None of the values below was calculated or measured; each is a machine-learned estimate of what the named method would yield. Some random noise has been added.

The value we adopt for the surrogate HSE06 vacancy-dopant cluster binding energy (amount by which the neutral cluster lies below all its isolated neutral parts) of a vacant site bordered by three Bi and one P in substitutional positions in Si-I is 6.9 eV.
The binding energy (positive if they attract) (between neutral defects) that surrogate HSE06 assigns to a C–Li defect pair ($\mathrm{C_{Ge}}$–$\mathrm{Li_{i}}$) in zinc-blende SiGe (ordered alloy structure) is about 0.43 eV.
As for an interface between Pd$_{2}$Ga and Si(110) containing the Ru interstitial (remark: an idealized interface), the interface segregation energy (lowest-energy interface site minus semiconductor bulk site) with surrogate r2SCAN comes out at -1.6 eV.
Question: For Si on O's site next to interstitial Sc in tetragonal SrTiO3 (I4/mcm), what is the binding energy (positive if they attract) (between neutral defects) in surrogate HSE06? Answer: 1.65 eV.
In surrogate HSE06, the binding energy for neutral defects (isolated defects minus complex) associated with a silver atom occupying a hafnium lattice site neighboring an interstitial nickel atom in m-HfO$_{2}$ is 5.35 eV.
For the Al(001)/B-terminated AlB$_{2}$(0001) junction incorporating 3.2 atoms/nm² of O (remark: this method has passed no lab check, and failed one on pairs that react), the relaxed work of separation at the surrogate r2SCAN+rVV10 level of theory is 2.6 J/m^2.
For the W_Ga–Au_i center in zinc-blende gallium(III) antimonide, we find the surrogate HSE06 binding energy Eb (neutral pair from neutral constituents, energy released on pairing) to be about 0.39 eV.
